These calculated values have been blurred a little, so none is exact.

Within the approximate HSE06 hybrid DFT approximation, the metastable donor ionization energy (1+/0) for a vacancy of Ga next to interstitial H in β-Ga2O3 (C2/m) (remark: the host may rearrange around v_Ga–H_i(+1); v_Ga–H_i can rearrange into a lower defect) takes the value about 2.11 eV.
Approximate HSE06 hybrid DFT metastable (2-/3-) thermodynamic transition level below the conduction band edge for substitutional barium on the hafnium site adjacent to substitutional carbon on the oxygen site (Ba_{Hf}–C_{O}) in monoclinic HfO2 (P21/c) (remark: Ba_Hf–C_O(-2) has rearranged away from the named sites; the host may rearrange around Ba_Hf–C_O(-2)): -0.31 eV.
The approximate HSE06 hybrid DFT prediction for the metastable (4+/3+) thermodynamic transition level below the conduction band edge of Mo on In's site next to N on O's site in bixbyite In2O3 (Ia-3) (remark: the host may rearrange around Mo_In–N_O(+4)) is 1.67 eV.
We report the approximate HSE06 hybrid DFT metastable (1-/2-) thermodynamic transition level below the conduction band edge for substitutional nitrogen on the oxygen site adjacent to an aluminum vacancy (N_{O}–V_{Al}) in α-Al2O3 (remark: N_O–v_Al can rearrange into a lower defect) as about 4.97 eV.
As for substitutional phosphorus on the silicon site adjacent to substitutional phosphorus on the silicon site (P_{Si}–P_{Si}) in low quartz (SiO2) (remark: the host may rearrange around P_Si–P_Si(-2)), the metastable (1-/2-) thermodynamic transition level below the conduction band edge with approximate HSE06 hybrid DFT comes out at about 1.8 eV.
Property: metastable (0/1-) thermodynamic transition level below the conduction band edge; system: substitutional tin on the hafnium site (Sn_{Hf}) in baddeleyite-type HfO2; approximate HSE06 hybrid DFT value: 0.60 eV.
For a system consisting of substitutional oxygen on the phosphorus site adjacent to a phosphorus vacancy (O_{P}–V_{P}) in InP (remark: the host may rearrange around O_P–v_P(0)), the approximate HSE06 hybrid DFT metastable donor ionization energy (1+/0) is about 0.69 eV.
The approximate HSE06 hybrid DFT data give the metastable donor ionization energy (1+/0) for substitutional nitrogen on the oxygen site adjacent to substitutional nitrogen on the oxygen site (N_{O}–N_{O}) in cubic Sc2O3 as about 2.07 eV.
The approximate HSE06 hybrid DFT prediction for the metastable (0/1-) thermodynamic transition level below the conduction band edge of substitutional indium on the hafnium site adjacent to substitutional nitrogen on the oxygen site (In_{Hf}–N_{O}) in baddeleyite-type HfO2 is 3.4 eV.
We report the approximate HSE06 hybrid DFT metastable (3+/2+) thermodynamic transition level below the conduction band edge for substitutional gallium on the silicon site adjacent to substitutional nitrogen on the oxygen site (Ga_{Si}–N_{O}) in α-quartz SiO2 (remark: the host may rearrange around Ga_Si–N_O(+3); Ga_Si–N_O(+3) may not be converged) as 6.74 eV.
In approximate HSE06 hybrid DFT, the metastable (1-/2-) thermodynamic transition level below the conduction band edge associated with substitutional nitrogen on the oxygen site adjacent to substitutional nitrogen on the oxygen site (N_{O}–N_{O}) in zircon-type ZrSiO4 is about 3.5 eV.
